ML-HSE06 + SOC predicts that AlSb/InP on InP(001) (remark: this method failed a lab check) has a valence band offset E<sub>v</sub>(AlSb) − E<sub>v</sub>(InP) of 0.90 eV.
ML-HSE06 gives a P interstitial in tetragonal AlPO<sub>4</sub> (aluminum phosphate) in #115 (remark: further charges may be stable) a (0/+1) charge transition level above the VBM of 4.41 eV.